Estimates, from a fitted model

For each compound: ML-estimated bulk modulus B [GPa]; ML-estimated formation enthalpy [eV/atom]; ML-estimated highest Γ-point phonon frequency [cm-1]
RbGaBr4 | 11 -1.45 271
GdMn2Si9 | 130 -0.31 458
Sm2Hf2O7 | 180 -3.84 768
Ba0.93K0.07Co2As2 | 66 -0.63 274
TiCo0.9212Pd0.0588 | 160 -0.42 270
As4PH4BrO6 | 20 -1.00 2353
KBeF3 | 27 -3.42 818
NaSrF3 (Pnma, No. 62) | 55 -3.71 410
AgAl(IO3)4 | 38 -0.69 895
Ta3In | 180 -0.03 202
Co4Sb2S9 | 68 -0.46 401
Mn2N (dimanganese nitride) | 140 -0.38 575
BaSbS2F | 28 -1.90 421
Cd2Ge | 59 0.01 144
Al22Re (Fd-3m, No. 227) | 90 -0.10 376
CaCoGe3 | 80 -0.42 281
K(CoN3)4 | 51 0.31 1544
CoC2 (P6222, No. 180) | 260 0.29 1009
KGe2P3 (F-43m, No. 216) | 37 -0.29 417
Ag0.87Ge0.13 | 100 0.02 163
LuAl12 | 79 -0.16 340
Sn(FeSb3)4 | 90 -0.09 249
Pr3Mg3Cr4N13 | 140 -0.92 882
OI | 15 -0.22 657
PtPSe3 | 29 -0.31 460
PbBiO2Br0.25I0.75 | 43 -1.16 510
MnOsPd | 210 -0.12 250
Mo0.4B0.6 (Im-3m, No. 229) | 310 -0.49 781
BaMoSe4 | 27 -1.00 343
ReRuSbFe | 230 -0.05 245
NaCaF3 | 57 -3.72 416
Ho2Si3.6Zr0.4N6C | 160 -1.46 1091